Machine-learning estimates, not calculations

Within ML-HSE06, Sb on the Sn site beside a Be atom occupying a Sn site in rutile SnO2 (remark: shallow levels aren't counted) is found to have a ε(+2/+1) − E_V of 0.21 eV.